Calculated results with some random noise added

monoclinic HfO2, C substituting for O paired with substitutional Y on the Hf sublattice by approximate HSE06 → +3/+2 charge-state transition energy above the VBM 2.61 eV